Surrogate-model predictions

film of chromium antimonide (10-10) [P63/mmc] on SrZnF4(101) [I41/a] by ML-predicted r2SCAN+rVV10 (remark: this method failed a lab check: work of separation) => work per unit area to separate the interface into two free surfaces 0.85 J/m2